crystal & symmetry & method & hole eff. mass [m_e] \\
\hline
CaY$_{2}$Te$_{2}$Se$_{2}$ & P2/m & ML-r²SCAN+rVV10 & 0.5 \\
Rb$_{4}$As$_{2}$HCl$_{3}$F$_{18}$ & Cm & ML-r²SCAN+rVV10 & 40 \\